InAs0.36P0.64 displays an ML-estimated band-gap energy of 0.98 eV.
Students should remember that CsZr0.57W1.43O6 has an ML-estimated bandgap of 3.6 electron-volts.